Nb<sub>3</sub>Pt contact on SiGe(110); ML-r2SCAN with HSE06 band edges (remark: this method failed a lab check); n-type Schottky barrier 0.6 eV
C18H12Pd4Cl2N2 [P3m1]; ML-r2SCAN+rVV10; effective mass of holes 4 mₑ
Ta<sub>2</sub>AlC contact on Ga<sub>2</sub>AsP(001); ML-r2SCAN with HSE06 band edges (remark: this method failed a lab check); n-type Schottky barrier 0.8 eV
Hf<sub>2</sub>ReN<sub>2</sub> [I4/mmm]; ML-r2SCAN meta-GGA; plasma frequency 5.4 eV
In6Si3Ag5S6 [Im-3]; ML-r2SCAN meta-GGA; ħω_p (r²SCAN) 1.9 eV
Cu<sub>2</sub>Sb contact on GaN(0001); ML-r2SCAN with HSE06 band edges (remark: this method failed a lab check); n-type Schottky barrier 0.8 eV
Ti<sub>3</sub>Ga<sub>3</sub>C<sub>5</sub> [P6<sub>3</sub>/mmc]; ML-DFT (PBEsol); bulk modulus B<sub>0</sub> 202 GPa
amorphous Si66Y27Al7 oxide; ML-r2SCAN meta-GGA (remark: a learned potential made the glass); static k value 7.4
Al2Ag15Sb [Pm]; ML-r2SCAN meta-GGA; G 26 GPa
Mg<sub>3</sub>BeS<sub>4</sub> [P-43m], sulfur vacancy (V<sub>S</sub>); ML-DD-RSH-CAM (remark: further charges may be stable); acceptor ionization energy (0/−1) 5.1 eV
monolayer ZrS3 on IrO2(110); ML-r2SCAN+rVV10; unrelaxed separation energy per unit area 0.8 J/m2
SrSn0.5Ti0.5O3/CaSnO3 on SrZr0.25Hf0.75O3(001); an ML model of a dielectric-dependent hybrid with spin–orbit coupling (remark: this method failed a lab check); VBO (SrSn<sub>0.5</sub>Ti<sub>0.5</sub>O<sub>3</sub> − CaSnO<sub>3</sub>) 0.4 eV
Pt<sub>38</sub>Zr<sub>34</sub>Co<sub>28</sub> glass (at.%); ML-r2SCAN meta-GGA (remark: a learned potential made the glass); density (d) 11.8 g/cm³
Mg<sub>2</sub>La contact on SiGe(110); ML-r2SCAN with HSE06 band edges (remark: this method failed a lab check); n-type Schottky barrier 0.6 eV
CsIn3Te4 [P-3m1]; ML-DFT (PBEsol); ΔH<sub>f</sub> -0.5 eV atom⁻¹
CaCoGe2 [Cmcm], (010) surface; ML-RPBE; DFT (RPBE) adsorption energy for O* -1.0 eV